Surrogate-model predictions

SnTe(100) grown on AlN(10$\bar{1}$0) by ML-r2SCAN+rVV10 → interface separation energy 0.98 J/m²
V$_3$Ge(110) grown on In$_2$Si$_2$O$_7$(110) by ML-r2SCAN+rVV10 (remark: this method failed a lab check: work of separation) → interface separation energy 2.96 J/m²
Ti$_3$O(10$\bar{1}$1) grown on YbHg(110) by ML-r2SCAN+rVV10 → interface separation energy 2.32 J/m²
V$_3$B$_2$(201) grown on Ge(110) by ML-r2SCAN+rVV10 (remark: this method failed a lab check: work of separation) → interface separation energy 3.07 J/m²
P63/mmc TaS2(0001) on I-4 Cu2ZnGeTe4(001) by ML-r2SCAN+rVV10 (remark: this method failed a lab check: work of separation) → interface separation energy 0.42 J/m²
Ba$_3$SnO(100) grown on ZrGe(010) by ML-r2SCAN+rVV10 → interface separation energy 1.51 J/m²
HfSiS(001) grown on HoTl(100) by ML-r2SCAN+rVV10 → interface separation energy 1.72 J/m²
Im-3m Mo(110) on I41/amd Sn(100) by ML-r2SCAN+rVV10 → interface separation energy 3.26 J/m²
Pb(001)/WSi-terminated W$_5$Si$_3$(110) (W5Si3 structure) interface by ML-r2SCAN+rVV10 (remark: this method has passed no lab check, and failed one on pairs that react) → work of interfacial separation per unit area 2.08 J/m²
Fm-3m Ni(110) on Pm-3m CoGa(110) by ML-r2SCAN+rVV10 → interface separation energy 3.76 J/m²
ScRh$_3$(111) grown on In(110) by ML-r2SCAN+rVV10 → interface separation energy 2.9 J/m²
Pa-3 CoS2(100) on I4/mmm Gd2BiO2(001) by ML-r2SCAN+rVV10 → interface separation energy 3.19 J/m²
Ce(001)/BaO(001) (rock salt structure) interface by ML-r2SCAN+rVV10 (remark: this method failed a lab check: a work of adhesion's change between two substrates) → work of interfacial separation per unit area 1.15 J/m²
PtSb(10$\bar{1}$0) grown on tetragonal BaTiO$_3$(110) by ML-r2SCAN+rVV10 (remark: this method failed a lab check: work of separation) → interface separation energy 0.68 J/m²
LaH$_2$(111) grown on PbTe(111) by ML-r2SCAN+rVV10 (remark: this method failed a lab check: work of separation) → interface separation energy 1.21 J/m²
TaB$_2$(0001) grown on Hf$_5$Al$_3$N(10$\bar{1}$1) by ML-r2SCAN+rVV10 → interface separation energy 4 J/m²
CuPd(110) on PbF2(110) (fluorite structure) by ML-r2SCAN+rVV10 (remark: this method failed a lab check: a work of adhesion's change between two substrates) → work of interfacial separation per unit area 0.73 J/m²
NbB$_2$(10$\bar{1}$1) grown on HoTl(110) by ML-r2SCAN+rVV10 → interface separation energy 2.49 J/m²
Fe$_3$Al$_2$Si$_4$(021) grown on TaON(11$\bar{1}$) by ML-r2SCAN+rVV10 (remark: this method failed a lab check: work of separation) → interface separation energy 2.2 J/m²
I41/a CaMoO4(112) on I41/a CaZnF4(112) by ML-r2SCAN+rVV10 → interface separation energy 1.12 J/m²
Hf$_3$Si$_2$(100) grown on Mo(110) by ML-r2SCAN+rVV10 → interface separation energy 4.18 J/m²
Ce(001)/NiSi(111) (MnP structure) interface by ML-r2SCAN+rVV10 (remark: this method has passed no lab check, and failed one on pairs that react) → work of interfacial separation per unit area 3.24 J/m²
KN$_3$(001) grown on CuPN$_2$(101) by ML-r2SCAN+rVV10 → interface separation energy 0.67 J/m²
I41/amd Zr9S2(001) on Fm-3m HfN(100) by ML-r2SCAN+rVV10 → interface separation energy 3 J/m²